formula & symmetry & system & method & remark & result \\
\hline
CoNiPt & I4mm & (103) surface & ML-r2SCAN+rVV10 & - & γ_surf 2.39 J m⁻² \\
MgIn3Sn4 & P4/mmm, tetragonal & - & ML-r2SCAN & - & formation energy 0.08 eV per atom \\
La(111) on KMgF3(110) (cubic perovskite structure) & - & - & ML-r2SCAN+rVV10 with HSE06 band edges & - & electron injection barrier 2.18 eV \\
I4/mmm Ca4As2O(001) on R-3c Al2O3(0001) & - & - & ML-r2SCAN+rVV10 with HSE06 band edges & - & valence band offset (Ca4As2O relative to Al2O3) 4.05 eV \\
K2Na2Sc3GaO8 & P2/c, monoclinic & - & ML-r2SCAN+U & - & effective mass of electrons 0.76 m_e \\
ZnYBiS4 & Pnma & (100) surface & ML-r2SCAN+rVV10 & - & γ_surf 0.58 J m⁻² \\
ZnBe4Te5 & I-4m2, tetragonal & - & ML-HSE06 & - & estimated VBM–CBM gap 2.53 eV \\
NdOBr (001) [P4/nmm] with an Y2Si2O7 (110) [C2/m] overlayer & - & - & ML-r2SCAN+rVV10 with HSE06 band edges & 4f levels left out & valence band offset (Y2Si2O7 relative to NdOBr) 0.17 eV \\
BaMg2Bi2 (0001) [P-3m1]/CaO (100) [Fm-3m], lattice match 2 & - & - & ML-r2SCAN+rVV10 & this method failed a lab check & interfacial work of separation 0.75 J m⁻² \\
Be4AgH4NF10 & Pna21, orthorhombic & - & ML-r2SCAN & - & effective mass of electrons 0.73 m_e \\
PdHg2Cl6 & P-1 & - & ML-r2SCAN+rVV10 & - & formation energy -0.75 eV per atom \\
SrSnO3 (010) [Pnma] with a Cr3C2 (100) [Pnma] overlayer & - & - & ML-r2SCAN+rVV10 with HSE06 band edges & this method failed a lab check & electron injection barrier 0.21 eV \\
ErSi on Ga2AsP(110) & - & - & ML-r2SCAN with HSE06 band edges & this method failed a lab check; 4f levels left out & electron injection barrier 0.95 eV \\
Li3Nb12Ga7Si2Au2 (2 2 1) surface & Pm-3, cubic & - & ML-r2SCAN & - & vacuum work function 3.83 eV \\
amorphous Al51Zn49 oxynitride with 41% N & - & - & ML-r2SCAN+rVV10 & a learned potential made the glass & per-atom formation energy -1.78 eV per atom \\
ThPoO (0 2 1) surface & Cmcm, orthorhombic & - & ML-r2SCAN & - & meta-GGA (r2SCAN) adsorption energy for *F -1.41 eV \\
a-Mo66Co23P11 & - & - & ML-r2SCAN & a learned potential made the glass; the modulus is about 15% above a fully relaxed glass's & elastic modulus 183 GPa \\
Tm2MgZn3Ga2B & Cmcm & - & ML-r2SCAN & - & modulus of elasticity in shear 61 GPa \\
Sr4MnCo3O8 & R3 & - & ML-r2SCAN+U and HSE06 & - & ε_inf 4.47 \\
Cu16CSi11O47(O2) & P1, triclinic & - & ML-HSE06 & - & estimated VBM–CBM gap 2.20 eV \\
Li2ZrSi2O7 & P-1, triclinic & - & ML-r2SCAN & without LO-TO splitting & ω_max(Γ) 1086 cm⁻¹ \\
HfSeO & R3m, rhombohedral & - & ML-vdW-DF-cx & - & estimated VBM–CBM gap 1.43 eV \\
BaZrO3 & I4/mcm, tetragonal & F_O, under the most favorable growth conditions for the defect & ML-r2SCAN with HSE06 band edges & further charges may be stable & midgap formation energy -1.39 eV \\
ZnGa2O4 (100) [Fd-3m]/Ge (110) [Fd-3m], lattice match 3 & - & - & ML-r2SCAN+rVV10 & this method failed a lab check & interfacial work of separation 1.86 J m⁻² \\
ZnSiAs2 (100) [I-42d] with an Al4CO4 (110) [Cmc21] overlayer & - & - & ML-r2SCAN+rVV10 with HSE06 band edges & - & valence band offset (Al4CO4 relative to ZnSiAs2) -2.26 eV \\
amorphous C74Si22B4 at 2.548 g/cm³ & - & - & ML-r2SCAN+rVV10 & a learned potential made the glass & elastic modulus 253 GPa \\
CaLaAsS & R3m & S migration by the interstitial mechanism, path: the easiest & ML-r2SCAN+rVV10 on a learned potential's paths & - & migration barrier Em 0.81 eV \\
melt-quenched amorphous Y4Si8B88 & - & - & ML-r2SCAN & a learned potential made the glass & per-atom formation energy 0.03 eV per atom \\
In0.25Al0.3125Ga0.4375As/In0.25Al0.5625Ga0.1875As0.4375Sb0.5625 interface, (001) orientation, at the in-plane lattice constant of InP & - & - & ML-HSE06 + spin-orbit coupling & this method failed a lab check & valence band offset (In0.25Al0.3125Ga0.4375As relative to In0.25Al0.5625Ga0.1875As0.4375Sb0.5625) -0.39 eV \\
Sn8BiSbP6 & P21/m, monoclinic & - & ML-r2SCAN+rVV10 & - & incompressibility 47.6 GPa \\
TlCa(NO3)2 & C2/c, monoclinic & - & ML-r2SCAN & - & estimated VBM–CBM gap 0.04 eV \\
ThSi2 (11-21) surface & P-3m1, trigonal & - & ML-RPBE & - & adsorption energy of CO calculated with the RPBE functional -0.70 eV \\